Surrogate-model predictions:

[ML-r2SCAN] CoPt5Zn4 (No. 123): reflectivity (450 nm) = 53.9 %
[ML-r2SCAN] La2CoGaC (No. 123): reflectivity (450 nm) = 52.7 %
[ML-r2SCAN+rVV10] RaLaMgSnN (No. 25): reflectivity (450 nm) = 41.3 %
[ML-r2SCAN] Zn2CoGa3 (No. 194): reflectivity (450 nm) = 62.6 %
[ML-r2SCAN] V3W3Sn2 (No. 155): reflectivity (450 nm) = 56.1 %
[ML-r2SCAN] BaSrPdSi3 (No. 69): reflectivity (450 nm) = 35.4 %
[ML-r2SCAN] Pd3BiTe (No. 11): reflectivity (450 nm) = 49.8 %
[ML-r2SCAN] Ir3Ga2Al (No. 123): reflectivity (450 nm) = 42.9 %
[ML-r2SCAN] NiPt2Pb2 (No. 15): reflectivity (450 nm) = 55.9 %
[ML-r2SCAN] LaIn2 (Cm): reflectivity (450 nm) = 55.0 %
[ML-r2SCAN] ThMg4Rh2 (No. 136): reflectivity (450 nm) = 56.5 %
[ML-r2SCAN] Zr5TaGa16Si6 (No. 164): reflectivity (450 nm) = 59.1 %
[ML-r2SCAN] Mg4PdCu (No. 97): reflectivity (450 nm) = 73.1 %
[ML-r2SCAN] Ca3Cu7Zn2 (No. 166): reflectivity (450 nm) = 59.4 %
[ML-r2SCAN] Ba9Ca6Ac2Ru4Au5 (No. 85): reflectivity (450 nm) = 48.4 %
[ML-r2SCAN+rVV10] Ti2In2N (No. 166): reflectivity (450 nm) = 54.7 %
[ML-r2SCAN] Ta5Pd6 (No. 65): reflectivity (450 nm) = 52.0 %
[ML-r2SCAN] CaAc2YTe4 (No. 10): reflectivity (450 nm) = 15.0 %
[ML-r2SCAN] La11ZrAlCoIr4 (No. 216): reflectivity (450 nm) = 49.8 %
[ML-r2SCAN] Y2Sb (Pnma): reflectivity (450 nm) = 37.0 %
[ML-r2SCAN+U] Cr3O5 (C2/c): reflectivity (450 nm) = 17.0 %
[ML-r2SCAN+rVV10] SrTh5Sb3 (Pm): reflectivity (450 nm) = 44.0 %
[ML-r2SCAN] Sc4Ti5Mn6Ga5Fe6 (No. 164): reflectivity (450 nm) = 48.9 %
[ML-r2SCAN] La2Sn3W (No. 44): reflectivity (450 nm) = 47.5 %